Learned estimates of DFT results for materials that may not exist

AgCl(100) (Fm$\bar{3}$m) on HfO$_2$(10$\bar{1}$) (P2$_1$/c) by ML-r²SCAN+rVV10 (remark: this method failed a lab check) → interfacial work of separation 1.01 J/m2
MgGeP$_2$(100) (I$\bar{4}$2d) on NaInSe$_2$(10$\bar{1}$4) (R$\bar{3}$m) by ML-r²SCAN+rVV10 (remark: this method failed a lab check) → interfacial work of separation 0.61 J/m2
BeO$_2$H$_2$(011) (P2$_1$2$_1$2$_1$) on SrO(100) (Fm$\bar{3}$m) by ML-r²SCAN+rVV10 (remark: this method failed a lab check) → interfacial work of separation 0.84 J/m2
Pt(110) (Fm$\bar{3}$m) on NdB$_6$(111) (Pm$\bar{3}$m) by ML-r²SCAN+rVV10 (remark: this method failed a lab check) → interfacial work of separation 3.60 J/m2